We used a machine-learned model to estimate what the named method would give for every value below; these are not calculations or measurements. Some random noise has been added.

Density functional theory with estimated hybrid DFT (HSE06) puts the Eb (neutral pair from neutral constituents, positive if bound) for a vacancy–Ti defect pair (Vac_N–Ti_N) in Si₂N₂O (Cmc2₁) at about 2.7 eV.
In estimated r2SCAN+rVV10, the relaxed adhesion energy (work per area to split the interface, minimized over which surface keeps the impurity) associated with the Cd(0001)/RhSi(001) (FeSi structure) junction incorporating 1.8 atoms of Cl per square nanometre (remark: this method has passed no lab check, and failed one on pairs that react) is 1.31 J m-2.
The estimated hybrid DFT (HSE06) result for the binding energy E_b (energy released on pairing) for neutral defects of the Ba-Cr pair (Ba(Ge)–Cr(i)) in zinc-blende Si0.5Ge0.5 (F-43m, ordered alloy phase) is about 2.7 eV.
For the capture energy (drop in energy on adding one neutral interstitial to the neutral cluster) of diamond cubic silicon containing an extra Na atom between lattice sites attached to a vacancy decorated with four Sb on adjacent substitutional sites, estimated hybrid DFT (HSE06) yields about 1.49 eV.
For a system consisting of an extra Cr atom between lattice sites sitting between the PtGe (MnP type) film and the Si(001) surface (remark: an idealized interface), the estimated DFT (r2SCAN) dopant segregation energy is about -1.7 eV.
Turning to an extra Pt atom between lattice sites sitting between the ScAl3 (Cu3Au type) film and the Si(110) surface (remark: an idealized interface), the estimated DFT (r2SCAN) dopant segregation energy (best interface site relative to the semiconductor interior, negative if the interface is preferred) amounts to -2.63 eV.
Estimated DFT (r2SCAN) relaxed work of separation (impurity left on the energetically preferred surface) for Os(0001)/YF3(001) (β-YF3 structure) with 12.6 S atoms per square nanometre between film and substrate (remark: not checked against measurements): 0.24 J m-2.
In estimated r2SCAN+rVV10, the interfacial work of separation (both surfaces relaxed, impurity retained by the one that binds it more strongly) associated with the Ni(001)/N-ended TaN(11-21) (ε-TaN structure) stack with B at 7.6 atoms per nm² between the layers (remark: this method has passed no lab check, and failed one on pairs that react) is about 2.71 J m-2.
The binding energy of the complex (isolated defects minus complex) for neutral defects for C on Si's site next to interstitial B in zinc-blende SiGe (F-43m, an ordered alloy), according to estimated hybrid DFT (HSE06), is 2.74 eV.
Note that the estimated hybrid DFT (HSE06) binding energy E$_b$ for neutral defects (energy released on pairing) for the complex formed by lanthanum-site indium and a native oxygen interstitial (In$_{\mathrm{La}}$–O$_{\mathrm{i}}$) in rhombohedral AlLaO$_3$ (R-3c) is about 1.07 eV.
